Formula & Functional & Remark & Schottky barrier to the conduction band [eV] \\
\hline
Au(111)/SrZnF$_{4}$(001) & ML-r²SCAN+rVV10 with HSE06 band edges & this method failed a lab check & 2.64 \\